W4AgK3O14 in #15 by ML-r²SCAN -> estimated least direct gap 2.97 eV
ZrCr2GeSe6 in #43 by ML-r2SCAN+rVV10 -> lead of parallel spins over the best other order 9 meV per magnetic atom